Surrogate-model predictions

hexagonal PtSn(10-11) deposited on tetragonal Hf2Ge(101) | ML-predicted r2SCAN+rVV10 | ideal work of separation (W_sep): 3.35 J/m²
I4/mmm In(110) on I41/a CaZnF4(001) | ML-predicted r2SCAN+rVV10 (remark: this method failed a lab check: work of separation) | ideal work of separation (W_sep): 0.28 J/m²
cubic HfC(100) deposited on trigonal MgO2H2(0001) | ML-predicted r2SCAN+rVV10 (remark: this method failed a lab check: work of separation) | ideal work of separation (W_sep): 0.6 J/m²
Pd(111) on top of TiC(001) | ML-predicted r2SCAN+rVV10 (remark: this method has passed no lab check, and failed one on pairs that react) | separation work: 3.02 J/m²
cubic LaMg(110) deposited on cubic Mg2Ge(110) | ML-predicted r2SCAN+rVV10 (remark: this method failed a lab check: work of separation) | ideal work of separation (W_sep): 1.59 J/m²
hexagonal Pd2Ge(11-21) deposited on hexagonal MoS2(0001) | ML-predicted r2SCAN+rVV10 (remark: this method failed a lab check: work of separation) | ideal work of separation (W_sep): 0.65 J/m²
tetragonal MnPt(001) deposited on cubic CoSi(100) | ML-predicted r2SCAN+rVV10 | ideal work of separation (W_sep): 3.68 J/m²
trigonal Ta2C(10-10) deposited on orthorhombic Ag2SO4(111) | ML-predicted r2SCAN+rVV10 (remark: this method failed a lab check: work of separation) | ideal work of separation (W_sep): 3.02 J/m²
orthorhombic MoP2(010) deposited on hexagonal Be(0001) | ML-predicted r2SCAN+rVV10 | ideal work of separation (W_sep): 1.73 J/m²
Im-3m Cr(110) on Ia-3 Dy2O3(110) | ML-predicted r2SCAN+rVV10 (remark: this method failed a lab check: work of separation) | ideal work of separation (W_sep): 2.03 J/m²
cubic Cu(100) deposited on cubic HfO2(111) | ML-predicted r2SCAN+rVV10 (remark: this method failed a lab check: work of separation) | ideal work of separation (W_sep): 0.97 J/m²
CoAl(110) on top of ScB2(10−11) | ML-predicted r2SCAN+rVV10 (remark: this method has passed no lab check, and failed one on pairs that react) | separation work: 3.37 J/m²